Estimates for ideal, clean interfaces

ML-predicted r²SCAN+rVV10 predicts that a film of Sr2PdO3 (001) (Immm) on Gd3GaO6 (110) (Cmc2_1) has a work of separation W_sep of 1.14 J/m2.
ML-predicted r²SCAN+rVV10 predicts that a film of RbLaO2 (0001) (R-3m) on PbTi3O7 (101) (P2_1/m) has a work of separation W_sep of 0.4 J/m2.
ML-predicted r²SCAN+rVV10 gives an Al3Sc (111) coating on cobalt monosilicide (110) (remark: this method has passed no lab check, and failed one on pairs that react) a work of separation W_sep of 2.62 J/m2.
ML-predicted r²SCAN+rVV10 predicts that P6/mmm LaGa2(10-12) on Fm-3m Rh(100) has a work of separation W_sep of 3.67 J/m2.
ML-predicted r²SCAN+rVV10 gives a film of zirconium monotelluride (11-20) (P-6m2) on BaAg5 (10-10) (P6/mmm) a work of separation W_sep of 1.11 J/m2.
ML-predicted r²SCAN+rVV10 gives I-42d SiO2(101) on Cmc21 Si2N2O(010) a work of separation W_sep of 2.88 J/m2.
ML-predicted r²SCAN+rVV10 gives a film of sodium nitrate (10-11) (R-3c) on bismuth tantalate (010) (Pnna) a work of separation W_sep of 0.45 J/m2.
ML-predicted r²SCAN+rVV10 gives a magnesium (0001) coating on rutile-type titanium dioxide (101) (remark: this method failed a lab check: a work of adhesion's change between two substrates) a work of separation W_sep of 1.3 J/m2.
ML-predicted r²SCAN+rVV10 predicts that a film of Ni3Ge (100) (Pm-3m) on LaNi2 (110) (Fd-3m) has a work of separation W_sep of 3.89 J/m2.
ML-predicted r²SCAN+rVV10 gives a film of silicon diselenide (110) (Ibam) on tellurium trioxide (01-12) (R-3c) a work of separation W_sep of 0.61 J/m2.
ML-predicted r²SCAN+rVV10 gives a titanium (0001) coating on diamond-type carbon (111) (remark: this method failed its lab check) a work of separation W_sep of 3.52 J/m2.
ML-predicted r²SCAN+rVV10 gives a film of calcium (110) (Fm-3m) on aluminum fluoride (10-14) (R-3c) (remark: this method failed a lab check: work of separation) a work of separation W_sep of 0.95 J/m2.
ML-predicted r²SCAN+rVV10 predicts that a film of nickel monoaluminide (110) (Pm-3m) on Ba2ZnAs2 (110) (Ibam) (remark: this method failed a lab check: work of separation) has a work of separation W_sep of 0.77 J/m2.
ML-predicted r²SCAN+rVV10 gives a film of tantalum hemicarbide (01-11) (P-3m1) on copper germanium telluride (101) (Imm2) a work of separation W_sep of 2.16 J/m2.
ML-predicted r²SCAN+rVV10 predicts that P63/mmc NiAs(10-11) on P-6m2 NbN(10-10) has a work of separation W_sep of 1.8 J/m2.
ML-predicted r²SCAN+rVV10 predicts that a film of platinum diselenide (0001) (P-3m1) on ThRh3 (111) (Pm-3m) has a work of separation W_sep of 1.89 J/m2.
ML-predicted r²SCAN+rVV10 predicts that a film of dirhodium phosphide (110) (Fm-3m) on magnesium fluoride (110) (P4_2/mnm) (remark: this method failed a lab check: work of separation) has a work of separation W_sep of 0.42 J/m2.
ML-predicted r²SCAN+rVV10 gives a film of ZrNi3 (10-11) (P6_3/mmc) on vanadium dihydride (111) (Fm-3m) a work of separation W_sep of 3.4 J/m2.
ML-predicted r²SCAN+rVV10 predicts that R32 Ni3Se2(01-12) on R-3m RbErO2(0001) (remark: this method failed a lab check: work of separation) has a work of separation W_sep of 0.47 J/m2.
ML-predicted r²SCAN+rVV10 predicts that a film of tungsten disilicide (110) (I4/mmm) on tungsten diselenide (0001) (P6_3/mmc) (remark: this method failed a lab check: work of separation) has a work of separation W_sep of 0.62 J/m2.
ML-predicted r²SCAN+rVV10 predicts that a film of V2B3 (010) (Cmcm) on ScNi2 (100) (Fd-3m) has a work of separation W_sep of 4.46 J/m2.
ML-predicted r²SCAN+rVV10 predicts that a film of terbium (0001) (P6_3/mmc) on zinc metagermanate (0001) (R-3) (remark: this method failed a lab check: work of separation) has a work of separation W_sep of 2.76 J/m2.
ML-predicted r²SCAN+rVV10 gives a film of actinium (110) (Fm-3m) on molybdenum (110) (Im-3m) a work of separation W_sep of 2.51 J/m2.
ML-predicted r²SCAN+rVV10 gives a film of Rb2PtS2 (011) (Immm) on KAs (001) (P2_12_12_1) a work of separation W_sep of 0.39 J/m2.